Estimated by a model fitted to DFT

4H-SiC, 1NN complex of F substituting for Si with F at a site normally held by Si; ML-predicted HSE06 (remark: shallow levels aren't counted); +3/+2 ionization level above the VBM: 0.33 eV
baddeleyite-type HfO2, substitutional Nb on the Hf site next to one Li atom in an interstitial position; estimated HSE06; binding energy (positive if they attract) (Nb_Hf(+1) + Li_i(+1) → Nb_Hf–Li_i(+2)): -0.09 eV
α-quartz SiO2 (P3221), nearest-neighbour configuration of Y occupying one Si site and C occupying one O site; ML-HSE06; binding energy (positive if they attract) (C_O(+2) + Y_Si(+1) → C_O–Y_Si(+3)): 5.22 eV
bixbyite Y2O3, interstitial beryllium beside substitutional manganese on the yttrium sublattice; ML-estimated HSE06 (remark: shallow levels aren't counted); transition level above valence band (0/-1): 4.86 eV
cubic InP (F-43m), empty P lattice site next to the Cl interstitial; estimated HSE06 (remark: shallow levels aren't counted); transition level below conduction band (+2/0): 0.72 eV
cubic In2O3, Be on In's site next to F on O's site; ML-HSE06 (remark: shallow levels aren't counted); +1/0 level, VBM-referenced: 0.75 eV
wurtzite GaN (P63mc), C_N-F_N pair; ML-estimated HSE06; binding energy evaluated at the conduction band's bottom: 0.42 eV
zinc-blende GaP, Si on the Ga site next to interstitial F; ML-estimated HSE06 (remark: shallow levels aren't counted); transition level above valence band (+2/0): 0.02 eV
wurtzite ZnO, Sc at a site normally held by Zn next to Ti substituting for Zn; ML-predicted HSE06 (remark: shallow levels aren't counted); +3/+2 thermodynamic level below the CBM: 0.68 eV
2H-WSe2, H_i-Mn_i pair; ML-estimated HSE06 (remark: shallow levels aren't counted); energy of the +3/+2 transition above the valence band top: 0.1 eV
diamond, nearest-neighbour configuration of substitutional Na on the C site and Ga at a site normally held by C; surrogate HSE06 (remark: shallow levels aren't counted); E_C − ε(+2/+1): 5.26 eV
tetragonal SrTiO3, nearest-neighbor pair of substitutional Ga on the Ti sublattice and Ca in place of one Ti atom; ML-estimated HSE06; pair binding energy (Ca_Ti(0) + Ga_Ti(-1) → Ca_Ti–Ga_Ti(-1)): 0.28 eV
alpha-SnO, B-on-Sn substitution and B on the Sn sublattice side by side; surrogate HSE06; defect-pair binding energy for B_Sn(+1) + B_Sn(+1) → B_Sn–B_Sn(+2): 0.54 eV
sinoite (Si2N2O), Hf on Si's site next to Li on Si's site; surrogate HSE06; binding energy (positive if they attract) (Hf_Si(0) + Li_Si(0) → Hf_Si–Li_Si(0)): 0.89 eV
Hf0.5Zr0.5O2 in hafnia's polar orthorhombic form, with Hf and Zr in alternate (001) planes, complex of boron substituting for hafnium and interstitial hydrogen; ML-HSE06; binding energy evaluated at the conduction band's bottom: 0.25 eV
α-Al2O3, Be on the Al site next to C in place of one Al atom; surrogate HSE06 (remark: shallow levels aren't counted); ε(0/-1) − E_V: 5.25 eV